ML-DFT (r2SCAN) gives AgPt on amorphous ZrO2 with 7 O/nm² between them (remark: a learned potential made the glass) a unrelaxed work of separation of 2.5 J/m².
ML-DFT (r2SCAN) gives Tl3V on amorphous HfSiO4 (remark: a learned potential made the glass) a unrelaxed work of separation of 0.3 J/m².
ML-DFT (r2SCAN) gives the crystalline Ti3CrN4–ZrO2 interface (remark: a learned potential made the glass) a unrelaxed work of separation of 2.0 J/m².
ML-DFT (r2SCAN) predicts that SnIn on amorphous SiO2 (remark: a learned potential made the glass) has a unrelaxed work of separation of 0.1 J/m².
ML-DFT (r2SCAN) predicts that the crystalline Ti3WC4–ZrO2 interface (remark: a learned potential made the glass) has a unrelaxed work of separation of 1.6 J/m².
ML-DFT (r2SCAN) gives the Al3Cr–ZrO2 interface (remark: a learned potential made the glass) a unrelaxed work of separation of 1.9 J/m².
ML-DFT (r2SCAN) predicts that the crystalline Mo3In–Al2O3 interface (remark: a learned potential made the glass) has a unrelaxed work of separation of 1.3 J/m².
ML-DFT (r2SCAN) gives the crystalline AgFe–HfO2 interface (remark: a learned potential made the glass) a unrelaxed work of separation of 0.8 J/m².